# Machine-learning estimates (not first-principles results)

Crystal; Space group; System; Theory; Remark; Result
a-Se0.56Ag0.27Si0.13S0.04; -; -; ML-r²SCAN+rVV10; a learned potential made the glass; CN_avg 3.8
CsCaCNO6; Pnma; -; ML-DFT-r2SCAN; -; vibrational free energy F_vib at T = 600 K -35 meV/atom
SmFeO2; R-3m; -; ML-r²SCAN+U shifted to the HSE06 gap; -; birefringence (λ = 589 nm) 0.65
tetragonal AgGaS2 (101) covered by tetragonal HgCdTe2 (001) [zincblende (100)]; -; -; ML-r²SCAN+rVV10 with HSE06 band edges; -; ΔE_c (HgCdTe2 relative to AgGaS2) -1.05 eV
Ba5Pt; Cmmm; -; ML-DFT-r2SCAN; -; longitudinal elastic wave velocity (v_l) 2.08 km s⁻¹
Mn2NiHf3; P4/mmm; -; ML-DFT-r2SCAN; -; imaginary part of the interband dielectric function at 0.75 eV 41.5
Cu3PdS4; I-42m; -; ML-DFT-r2SCAN; -; energy gain of the FM state over the most stable alternative spin configuration 3 meV per magnetic atom
Mg3O(CO3)2; I-42m; -; ML-r²SCAN + spin-orbit coupling; -; spin splitting of the conduction band 0.0 meV
K9Rb3Ca2O8; P1; 300 K; ML-DFT-r2SCAN; -; κ_lat (c axis) 0.89 W/(m K)
RbHO3F4; F23; -; ML-r²SCAN + spin-orbit coupling; -; conduction-band spin-splitting coefficient α 0.0243 eV Å
Fr3MgMn2F9; P-3m1; -; ML-r²SCAN+U; -; total magnetic moment per atom 0.000 μB per atom
MgAg6Zr; P-6m2; -; ML-DFT-r2SCAN; -; Pugh ratio (K/G) 3.41